# ML estimates for real and hypothetical materials

- interface of β-Ga1.5In0.5O3 with β-Ga1.75Al0.25O3 on β-Ga2O3(010): an ML model of a dielectric-dependent hybrid+SOC (remark: this method failed a lab check) conduction band offset (second layer relative to the first layer) 0.75 eV
- Ba0.5Sr0.5ZrO3/BaSnO3 on Ca0.5Pb0.5Zr0.5Sn0.5O3(001): an ML model of a dielectric-dependent hybrid+SOC (remark: this method failed a lab check) conduction band offset (second layer relative to the first layer) -2.33 eV